Surrogate-model predictions

estimated HSE06 run on w-AlN, Cr_i interstitial beside a Be atom occupying an Al site finished: complex binding energy for total charge +1 = 2.19 eV
surrogate HSE06 run on cubic In2O3, Na_In-Cu_i complex (remark: shallow levels aren't counted) finished: energy of the +2/+1 transition above the valence band top = 0.04 eV
ML-predicted HSE06 run on m-ZrO2, substitutional Cl on the O sublattice paired with a P atom occupying a Zr site finished: fixed-charge binding energy for Cl_O(+1) + P_Zr(-1) → Cl_O–P_Zr(0) = 1.24 eV
ML-estimated r2SCAN run on crystalline InGaZnO4, with Ga and Zn ordered in rows, H_int with charge -1 finished: migration energy = 0.91 eV
estimated HSE06 run on low quartz (SiO2), single Li interstitial in the first coordination shell of substitutional P on the Si site finished: binding energy (positive if they attract) (P_Si(+1) + Li_i(+1) → P_Si–Li_i(+2)) = -1.33 eV
ML-estimated HSE06 run on BN [P63/mmc], vacancy-mediated Br diffusion, hexagonal, on N's site, paired with a vacancy of N, charge +1 finished: migration barrier = 5.86 eV
ML-estimated HSE06 run on diamond, C at an interstitial site with a single N interstitial as its nearest neighbour finished: energy gain upon C_i(0) + N_i(+1) → C_i–N_i(+1) = 5.06 eV
ML-predicted HSE06 run on cubic ZnS, Ge on Zn's site next to interstitial Mn (remark: shallow levels aren't counted) finished: +3/+1 thermodynamic level (from VBM) = 0.98 eV
ML-estimated HSE06 run on baddeleyite-type HfO2, B on the Hf site paired with an extra, interstitial Cu atom (remark: shallow levels aren't counted) finished: 0/-1 level relative to the VBM = 4.61 eV
ML-predicted HSE06 run on wurtzite ZnO [P63mc], complex of Sr in place of one Zn atom and a vacancy on the O site (remark: shallow levels aren't counted) finished: transition level above valence band (+2/0) = 1.74 eV
surrogate HSE06 run on zinc-blende ZnSe [F-43m], C on Se's site next to interstitial H finished: pair binding energy (C_Se(-2) + H_i(+1) → C_Se–H_i(-1)) = 2.47 eV
ML-predicted HSE06 run on zinc-blende InP [F-43m], one W atom in place of a host In atom directly beside Na at an interstitial site finished: binding energy in the neutral charge state = 0.27 eV